This document contains no calculations or measurements, only machine-learned estimates of what each named method would give. Some random noise has been added.

According to ML-estimated r2SCAN, the solute segregation energy (energy with the dopant at its preferred interface site less that with it in the semiconductor) for the Pd_i defect placed at the amorphous La2O3-on-Ge(001) interface (remark: an idealized interface; a learned potential made the glass) equals about -0.8 eV.
With exchange and correlation described by ML-estimated HSE06, the defect-defect binding energy for a pair of adjacent defects in silicon comprising Fe at a site normally held by Si and substitutional Sn (remark: all defects neutral) is 0.3 eV.
In this work, the segregation energy (negative when the best interface site is more stable than a site inside the semiconductor) for the Zr_i defect where amorphous Ta0.6Si0.4O2.3 meets Si(001) (remark: an idealized interface; a learned potential made the glass) at the ML-estimated r2SCAN level is -1.7 eV.
For reference, the ML-estimated HSE06 binding energy (cost of moving the two defects far apart, all species neutral) for a pair of adjacent defects in SiGe (F-43m) comprising one Fe atom in place of a host Ge atom and a single Ta atom replacing Ge is 1.10 eV.
With exchange and correlation described by ML-estimated HSE06, the total binding energy (neutral cluster relative to all its separate neutral parts, positive if bound) for a vacancy decorated with three P and one Be on adjacent substitutional sites in Ge (Fd-3m) is about 4.58 eV.
For a film of Al(111) on HfO2(101) (tetragonal zirconia structure) with Cl at 6.7 atoms per nm² at the interface (remark: not checked against measurements), we find the ML-estimated r2SCAN relaxed separation work (lower of the values for leaving the impurity on the film or on the substrate) to be 0.8 J/m².
The interface segregation energy obtained with ML-estimated r2SCAN for vanadium at an interstitial site where Sr5Si3 meets SiGe(001) (remark: an idealized interface) is -1.23 eV.
Result for a film of Li(110) on Nb-ended aluminium diboride-type NbB2(0001) with B at 12.0 atoms per nm² at the interface (remark: not checked against measurements), ML-estimated r2SCAN level, relaxed separation work (lower of the values for leaving the impurity on the film or on the substrate): 2.5 J/m2.
At the ML-estimated HSE06 level, the complex binding energy (sum of the two neutral formation energies minus that of the neutral pair) for Re on the Ge sublattice immediately neighbouring Nb at an interstitial site in SiGe, ordered as zinc blende (the real alloy is random) is 1.9 eV.
The interfacial work of separation (both surfaces relaxed, impurity retained by the one that binds it more strongly) obtained with ML-estimated r2SCAN for the Pt(111)/ZnO(10-10) (wurtzite structure) interface after the addition of O impurities at 9.0e14 cm⁻² (remark: not checked against measurements) is 0.7 J/m².
Applied to Nb(110) on CaF2(111) (fluorite structure) with H at 12.6 atoms per nm² between them (remark: not checked against measurements), ML-estimated r2SCAN gives the interfacial work of separation as about 0.30 J/m2.
The pairing energy (isolated neutral defects minus neutral pair, positive if bound) obtained with ML-estimated HSE06 for the first-neighbour pair formed by one Sc atom in an interstitial position and the Si_O substitutional defect in CeO2 (Fm-3m) is 1.2 eV.
Result for the 1NN complex of N substituting for Ge with an empty Si lattice site in SiGe, ML-estimated HSE06 level, neutral-pair binding energy: 2.2 eV.
For an interstitial vanadium atom at the boundary between Ge(001) and a film of V5Si3 (remark: an idealized interface), the ML-estimated r2SCAN minimum segregation energy (interface minus semiconductor interior, at the most favourable site) is about -3.4 eV.
If you need the pair binding energy (neutral charge states, negative if unbound) for the nearest-neighbour configuration of an interstitial C atom and the Ag_C substitutional defect in C (Fd-3m), ML-estimated HSE06 gives about 1.3 eV.
